Surrogate-model predictions

Within ML-estimated r2SCAN+rVV10, P-6m2 WC(10-10) on Pnma GaO2H(100) (remark: this method failed a lab check: work of separation) is found to have a work of interfacial separation of 0.87 J/m². Pt3Ge(112) (I4/mcm) covered by Cs(110) (Im-3m) was studied in ML-estimated r2SCAN+rVV10, where its work of interfacial separation equals 1.43 J/m². Within ML-estimated r2SCAN+rVV10, RbAlF4(100) (P4/mbm) covered by PdSi(101) (Pnma) (remark: this method failed a lab check: work of separation) is found to have a work of interfacial separation of 0.36 J/m². Within ML-estimated r2SCAN+rVV10, TiRu(110) (Pm-3m) covered by Au(111) (Fm-3m) is found to have a work of interfacial separation of 3.71 J/m². IrP3(110) (Im-3) covered by Pt2Si(100) (I4/mmm) was studied in ML-estimated r2SCAN+rVV10 (remark: this method failed a lab check: work of separation), where its work of interfacial separation equals 2.31 J/m². Within ML-estimated r2SCAN+rVV10, ZrRu(100) (Pm-3m) covered by Ta2GaC(0001) (P63/mmc) is found to have a work of interfacial separation of 5.38 J/m². Within ML-estimated r2SCAN+rVV10, I41/a CaMoO4(001) on I-4 ZnGa2S4(100) is found to have a work of interfacial separation of 0.33 J/m². CsF(100) (Fm-3m) covered by HoS(100) (Fm-3m) was studied in ML-estimated r2SCAN+rVV10 (remark: this method failed a lab check: work of separation), where its work of interfacial separation equals 0.55 J/m².